{"formula": "ordered K₀.₅Na₀.₅AgCl₂", "sg": "I222, orthorhombic", "xc": "ML-r²SCAN+rVV10 shifted to the HSE06 gap", "reciprocal dispersive power": 23.9}
{"formula": "glassy boron-tellurium-sulfur (16 at.% B, 49 at.% Te and 35 at.% S)", "xc": "ML-r²SCAN+rVV10", "remark": "a learned potential made the glass", "average atomic coordination": 2.6}
{"formula": "Mg₂TiPbO₆", "sg": "R3, rhombohedral", "xc": "ML-r2SCAN meta-GGA", "m_e* (DOS) [m_0]": 0.71}
{"formula": "V₄C₃", "sg": "Cmmm, orthorhombic", "xc": "ML-r2SCAN meta-GGA", "ρ_calc [g/cc]": 5.71}